# Predictions of a model fitted to DFT for possibly hypothetical materials (not calculations)

Crystal  Symmetry  Case  Method  Result
Mn6Ga2Ge  C2/m  -  ML-r2SCAN  ρ(300 K) 62 uOhm cm
CsIn3S5  P2_1/c, monoclinic  temperature: 300  ML-r2SCAN+rVV10  mean κ_lat at 300 K with no phonon–isotope scattering (r2SCAN phonon BTE) 0.49 W/m-K